In0.25Ga0.75As0.125Sb0.875/In0.6875Al0.3125As on GaSb(001)
functional: ML-HSE06 with spin–orbit coupling
remark: this method failed a lab check
CBO (second layer relative to the first layer): -0.27 eV

Ta9Ru3W2 (space group Pmmn), (001) surface
functional: ML-DFT-r2SCAN
work function Φ: 4.64 eV

Ba1 O4 Sn1 Sr1 (space group Cmcm, No. 63), (130)-oriented surface, from the bulk band edges
functional: ML-r2SCAN+U
ionisation energy: 4.55 eV

SrLaNbVO6 (space group Pc)
functional: ML-DFT-r2SCAN
heat of formation: -3.21 eV atom⁻¹